Surrogate-model predictions

Compound  System  Method  Result
rutile GeO2  Cd-on-Ge substitution adjacent to a Cl-on-O substitution  ML-predicted hybrid DFT (HSE06)  binding energy (> 0 is attractive) for (Cd_Ge-Cl_O)¹⁻ formed from Cd_Ge²⁻ + Cl_O¹⁺ 1.3 eV
θ-Al2O3  Cu-on-Al substitution adjacent to a vacancy on the Al sublattice  ML-hybrid DFT (HSE06)  binding energy (> 0 is attractive) for (Cu_Al-V_Al)¹⁻ formed from Cu_Al⁰ + V_Al¹⁻ 0.65 eV
AsGa  Nb-on-Ga substitution adjacent to Li at an interstitial site  ML-hybrid DFT (HSE06)  binding energy (> 0 is attractive) for (Nb_Ga-Li_i)²⁺ formed from Nb_Ga¹⁺ + Li_i¹⁺ -0.22 eV
fluorite CeO2  Mg-on-Ce substitution adjacent to a P-on-Ce substitution  ML-estimated hybrid DFT (HSE06)  binding energy (> 0 is attractive) for neutral defects 2.86 eV